Surrogate-model predictions

We ran ML-DFT-HSE06 on the As_{Hf}–Ni_{i} center in hafnium oxide in Pca2_1, orthorhombic (remark: shallow levels aren't counted) and found that its transition level below conduction band (+3/+2) is 3.87 eV.
When Ge on Zr's site next to In on Zr's site in monoclinic ZrO2 in P21/c is calculated with ML-DFT-HSE06 (remark: shallow levels aren't counted), the transition level below conduction band (-1/-3) is 1.32 eV.